The (010) face of Zr6Sn3C4 in No. 8 was studied in ML-r2SCAN meta-GGA, where its E_vac − EF equals 3.74 eV.
Within ML-r2SCAN+U, MnTe2SbO6 in No. 1 is found to have a B0 of 37.0 GPa.
the YScO3/SrTiO3 heterojunction, coherently strained to (001)-oriented NdScO3 was studied in an ML model of a dielectric-dependent hybrid+SOC (remark: this method failed a lab check), where its ΔEc (SrTiO3 relative to YScO3) equals -2.81 eV.
ScCo3Pt9 in C2/m was studied in ML-r2SCAN meta-GGA, where its predicted band gap equals 0.00 eV.
Within ML-HSE06 on a learned potential's paths, migration of the fluorine vacancy in P4N4F8 in No. 14 (ion charge: -1, path: the easiest) is found to have a migration energy ΔEm of 0.46 eV.
Within ML-r2SCAN+rVV10 with HSE06 band edges, lanthanum at the mercury position (LaHg) in MgHgTe2 in No. 122 (growth conditions most conducive to defect formation) (remark: further charges may be stable) is found to have a defect formation energy with EF halfway between the VBM and CBM of 1.38 eV.
Within ML-r2SCAN meta-GGA, Zr0.11B0.21P0.24N0.44 glass (remark: a learned potential made the glass; the modulus is about 15% above a fully relaxed glass's) is found to have a Young's modulus (Y) of 106 GPa.
Within ML-r2SCAN+rVV10, Pt3CdGe in No. 99 is found to have a formation enthalpy of -0.39 eV per atom.
Within ML-r2SCAN on a learned potential's paths, migration of the oxygen vacancy in scandium tantalate in No. 12 (ion charge: -2, path: the easiest) is found to have a migration energy ΔEm of 0.75 eV.
Na3Ta3OS2F12 in R3 was studied in ML-r2SCANh, where its optical dielectric constant equals 2.37.
Within ML-r2SCAN+rVV10 with HSE06 band edges, I4/mmm In(001) on Ia-3 Y2O3(110) (remark: this method failed a lab check) is found to have a Schottky barrier Φn of 1.76 eV.
Rh3Pt4Ga4 in Immm was studied in ML-r2SCAN meta-GGA, where its modulus of rigidity (G) equals 62 GPa.
Within ML-r2SCAN meta-GGA, Pb2TiO4 in No. 62 is found to have a CBM effective mass of 0.92 m₀.
Within ML-r2SCAN meta-GGA, RaO2 in No. 140 is found to have a high-frequency dielectric constant ε∞ (r2SCAN) of 3.48.
Within ML-r2SCAN meta-GGA, the (100) surface of RbK2LiGe3Si in Pmn21 is found to have a surface formation energy of 0.30 J/m^2.
NaLiZrSe3 in P21/m was studied in ML-r2SCAN+rVV10, where its formation enthalpy equals -1.51 eV per atom.